Properties predicted by machine learning for real and hypothetical materials (not simulated directly)

ML-r2SCAN+rVV10 run on ordered YGa₀.₅In₀.₅ [Amm2] finished: bulk modulus B = 68 GPa
ML-r2SCAN meta-GGA run on IrGa₂Al₆ [P6̄2m] finished: bulk modulus B = 100 GPa
ML-r2SCAN meta-GGA run on AlMoCo₆ [Cmmm] finished: bulk modulus B = 195 GPa
ML-r2SCAN+U run on Ba₂Cu₉O₁₄ [R3̄] finished: bulk modulus B = 122 GPa
ML-r2SCAN meta-GGA run on Sr₂Ca₂NiSn₆Pt₂ [P4/mbm] finished: bulk modulus B = 64 GPa
ML-r2SCAN meta-GGA run on La₈As₇N [Cmm2] finished: bulk modulus B = 64 GPa
ML-r2SCAN meta-GGA run on BaCr₂₀BiS₃₂ [Pnma] finished: bulk modulus B = 77 GPa
ML-r2SCAN meta-GGA run on AuAgCo4 [P4/mmm] finished: bulk modulus B = 158 GPa
ML-r2SCAN meta-GGA run on Zr₄NbTe₃Se [P6̄m2] finished: bulk modulus B = 107 GPa
ML-r2SCAN+rVV10 run on RbTlIn₃ [I4mm] finished: bulk modulus B = 31.4 GPa
ML-r2SCAN meta-GGA run on La₄Ga₅SnGe₃ [C2/m] finished: bulk modulus B = 66 GPa
ML-r2SCAN+U run on Bi₂Mn₃O₉ [I23] finished: bulk modulus B = 117 GPa
ML-r2SCAN meta-GGA run on La₄P₃Se [Pmma] finished: bulk modulus B = 73 GPa
ML-r2SCAN meta-GGA run on MoMnSi2 [Amm2] finished: bulk modulus B = 178 GPa
ML-r2SCAN+D4 run on Zr₅GaSi₃ [P6₃/mcm] finished: bulk modulus B = 134 GPa
ML-r2SCAN meta-GGA run on Ba8Ca3Pt2PbS10 [P-1] finished: bulk modulus B = 47.1 GPa
ML-r2SCAN meta-GGA run on Ru₂AlGe [P4/mmm] finished: bulk modulus B = 233 GPa
ML-r2SCAN+rVV10 run on KNa₃Mg₂Si₂S₈ [P222] finished: bulk modulus B = 32.7 GPa
ML-r2SCAN meta-GGA run on LuReCN [P4₂/mmc] finished: bulk modulus B = 256 GPa
ML-r2SCAN meta-GGA run on Tl8SeSBr4 [I-4] finished: bulk modulus B = 16.7 GPa
ML-r2SCAN meta-GGA run on Ti2Mn2ZnRu5 [P4/mmm] finished: bulk modulus B = 215 GPa
ML-r2SCAN meta-GGA run on Ba₂₃PbW₇PoO₄₈ [P1̄] finished: bulk modulus B = 96 GPa
ML-r2SCAN+U run on ErMg₃Sc₄InNi₄O₁₆ [P2₁/m] finished: bulk modulus B = 176 GPa
ML-r2SCAN meta-GGA run on V₄MoAl₅ [P4/mmm] finished: bulk modulus B = 130 GPa